ML estimates for known or invented materials:

* a-TeO (atomic ratio Te:O = 19:81): ML-r2SCAN+rVV10 (remark: a learned potential made the glass) Young's modulus 48.1 GPa